Estimates from a network trained on simulations for real and hypothetical materials (not calculations).

formula & symmetry & case & theory & remark & result \\
\hline
Al$_{0.625}$Ga$_{0.375}$As–In$_{0.3125}$Al$_{0.5625}$Ga$_{0.125}$P heterointerface grown on GaAs(001) & - & - & ML-HSE06 with spin–orbit coupling & this method failed a lab check & valence band offset ΔE$_v$ (positive if lower in In$_{0.3125}$Al$_{0.5625}$Ga$_{0.125}$P) 0.4 eV \\
Nb4CN & C2/m & (001) surface & ML-r2SCAN meta-GGA & - & E$_{surf}$ 2.7 J m⁻² \\
Sc5Si3 & P63/mcm & Sc and Si on each other's sites, charge: 0 & ML-r2SCAN meta-GGA & - & energy required to interchange two atoms on nearby lattice sites 4.8 eV \\
monolayer HfSe2 on Re(0001) & - & - & ML-r2SCAN+rVV10 with HSE06 band edges & this method failed a lab check & Schottky barrier to the conduction band 0.2 eV \\